# Learned estimates of DFT results for possibly hypothetical materials

The (210) face of cubic HgZn₇In₁₆O₃₂ (P4̄3m) was studied in ML-PBEsol, where its E_vac − E_VBM equals 5.7 eV.
Within ML-r2SCAN+rVV10, the (0001) face of hexagonal MoB₂S₄ (P6₃/mmc) is found to have an E_vac − E_VBM of 5.6 eV.
The (001) face of tetragonal Li₄TiS₄ (I4̄2m) was studied in ML-r²SCAN, where its E_vac − E_VBM equals 6.4 eV.
The (10-2) surface of AgVTeO5 (P21/c) was studied in ML-r²SCAN, where its E_vac − E_VBM equals 6.6 eV.
Within ML-r²SCAN, the (001) face of triclinic Ni₃P₂O₈ (P1̄) is found to have an E_vac − E_VBM of 6.5 eV.
The (001) face of monoclinic Sr₂Si₃O₈ (P2₁) was studied in ML-r²SCAN, where its E_vac − E_VBM equals 5.4 eV.
Within ML-r²SCAN, the (101̄1) face of rhombohedral Ra₆Ce₃V₈Os₃O₃₂ (R3m) is found to have an E_vac − E_VBM of 3.3 eV.
Within ML-r2SCAN+rVV10, the (113̄) face of monoclinic sodium tetraiodoindate (P2₁/c) is found to have an E_vac − E_VBM of 6.6 eV.
Within ML-r²SCAN, the (010) face of monoclinic H₂CO₂ (C2/m) is found to have an E_vac − E_VBM of 7.2 eV.
Within ML-r²SCAN, the (100) surface of Sc2O3 (Pbcn) is found to have an E_vac − E_VBM of 5.6 eV.
The (021) face of orthorhombic MgSnHgSe₂S₂ (Cmmm) was studied in ML-r²SCAN, where its E_vac − E_VBM equals 6.0 eV.
Within ML-r2SCAN+rVV10, the (0001) face of trigonal HfSn₂Se₆ (P3̄m1) is found to have an E_vac − E_VBM of 6.1 eV.
The (310) face of cubic Na₃Li₃Fe₃(PO₄)₄ (I2₁3) was studied in ML-r2SCAN+U+rVV10, where its E_vac − E_VBM equals 4.2 eV.
The (110) surface of C2Se5 (I4/m) was studied in ML-r2SCAN+rVV10, where its E_vac − E_VBM equals 5.4 eV.
The (12̄3) face of triclinic TiZr₂O₆ (P1̄) was studied in ML-r²SCAN, where its E_vac − E_VBM equals 7.2 eV.
The (041) face of orthorhombic KUO₃Br (Cmcm) was studied in ML-r²SCAN, where its E_vac − E_VBM equals 6.6 eV.
Within ML-r²SCAN, the (203̄) face of monoclinic Tl₂Ba₄(O₂)₅ (C2/m) is found to have an E_vac − E_VBM of 4.6 eV.
Within ML-r2SCAN+rVV10, the (301) face of monoclinic MgNb₂AlAgSe₁₃ (C2) is found to have an E_vac − E_VBM of 5.3 eV.
The (100) face of tetragonal NaBaSnNbO₆ (P4/nmm) was studied in ML-r²SCAN, where its E_vac − E_VBM equals 5.5 eV.
Within ML-r²SCAN, the (112) face of triclinic Sr₃Al₃N₅ (P1̄) is found to have an E_vac − E_VBM of 2.7 eV.
The (0001) face of trigonal yttrium(III) selenide (P3̄m1) was studied in ML-r2SCAN+rVV10, where its E_vac − E_VBM equals 6.9 eV.
The (102) face of tetragonal MgBe₃Se₄ (P4̄m2) was studied in ML-r²SCAN, where its E_vac − E_VBM equals 6.2 eV.
Within ML-r2SCAN+rVV10, the (111̄) face of triclinic C₁₂H₁₆O₃ (P1̄) is found to have an E_vac − E_VBM of 5.5 eV.
The (100) face of monoclinic P₄O₇S (P2₁/c) was studied in ML-r2SCAN+rVV10, where its E_vac − E_VBM equals 6.9 eV.
Within ML-r2SCAN+U+rVV10, the (101) face of orthorhombic vanadium monoxide (Pmmn) is found to have an E_vac − E_VBM of 2.2 eV.
Within ML-r²SCAN, the (110) face of orthorhombic NaPtGaO₄ (Imma) is found to have an E_vac − E_VBM of 5.0 eV.
The (001) face of triclinic ordered GeTe₀.₈₇₅S₀.₁₂₅ (P1̄) was studied in ML-r2SCAN+rVV10, where its E_vac − E_VBM equals 4.7 eV.
Within ML-r2SCAN+rVV10, the (100) face of orthorhombic AlSi₃N₅ (Pna2₁) is found to have an E_vac − E_VBM of 6.0 eV.
The (001) face of triclinic LiNbSnTeO₈ (P1̄) was studied in ML-r²SCAN, where its E_vac − E_VBM equals 7.3 eV.
The (010) surface of Na3TaO4 (C2/m) was studied in ML-r2SCAN+rVV10, where its E_vac − E_VBM equals 4.7 eV.
Within ML-r²SCAN, the (112) face of triclinic Al₃GaTe₁₆Mo₄ (P1̄) is found to have an E_vac − E_VBM of 5.0 eV.
Within ML-r²SCAN, the (101) face of orthorhombic Al(OH)I₂ (Pnma) is found to have an E_vac − E_VBM of 6.1 eV.